## ZrSiTe contact to 1L-PtS2
ML-r2SCAN+rVV10 results
work of adhesion W_adh for rigid separation: 0.27 J/m2

## BiMoO4 (#13), Mo(i)
ML-r2SCAN with HSE06 band edges results
remark: further charges may be stable
(0/+1) charge transition level above the VBM: 1.27 eV

## CsTl2NbO4(010) (#31)
ML-r²SCAN results
E_vac − E_VBM: 4.88 eV

## CoAl (110) deposited on NaF (001)
ML-r2SCAN+rVV10 results
remark: this method failed a lab check
work of interfacial separation per unit area: 0.33 J/m2

## Cmcm Ta3N5(110) on Cmcm Ta3N5(001)
ML-r2SCAN+rVV10 with HSE06 band edges results
barrier height for holes going from the film to the substrate: -0.02 eV

## SiO2/HfO2 (amorphous, oxide dipole layer with Ca/Yb = 50/50)
ML-r²SCAN results
remark: a learned potential made the glass; this method failed a lab check; the HfO2 is largely crystalline
ΔVth: -0.602 V

## non-crystalline Ca-Ti-Al-B (21 at.% Ti, 9 at.% Al and 6 at.% B, balance Ca)
ML-r²SCAN results
remark: a learned potential made the glass
density ρ: 2.05 g cm⁻³

## Ti7N6 (#148)
ML-r²SCAN results
free-carrier plasma frequency: 3.19 eV

## CaThV2O8 (I-4), (100) surface, from the bulk band edges
ML-HSE results
E_vac − E_VBM: 8.53 eV

## chalcopyrite magnesium germanium phosphide, Mg vacancy migration, ion charge: 2, path: the easiest
ML-HSE06 on a learned potential's paths results
migration energy ΔEm: 0.64 eV

## C6H8Cl2N2O2Os (#7)
ML-r2SCAN+rVV10 results
effective mass of electrons: 9.4 m₀

## AgTaO3/La0.5Y0.5Ga0.5Sc0.5O3 on BaTiO3(001)
an ML model of a dielectric-dependent hybrid + spin-orbit coupling results
remark: this method failed a lab check
barrier height for holes going from AgTaO3 to La0.5Y0.5Ga0.5Sc0.5O3: 0.68 eV

## ScGaHfO5 (C2/m), at 300 K
ML-r²SCAN results
isotopically pure lattice thermal conductivity: 12.1 W/mK

## Nd2P (R-3m)
ML-r²SCAN results
bulk modulus K: 46.2 GPa

## SiO2/HfO2 (amorphous, dipole layer: Sc oxide)
ML-r²SCAN results
remark: a learned potential made the glass; this method failed a lab check; the HfO2 is largely crystalline
ΔVth: -0.118 V

## GdCu9Bi2O12(221) (#223)
ML-r²SCAN results
work function: 4.62 eV